{"compound": "Pt31WS32", "space_group": "Imm2", "method": "ML-r2SCAN and r2SCAN+rVV10", "static dielectric constant ε0": 14.0}
{"compound": "interface of Al0.3125Ga0.6875As0.5625P0.4375 with In0.25Al0.1875Ga0.5625As0.6875Sb0.3125, (110) orientation, at the in-plane lattice constant of GaAs", "method": "ML-HSE06 with spin–orbit coupling", "remark": "this method failed a lab check", "barrier height for holes going from the first layer to the second layer [eV]": -0.85}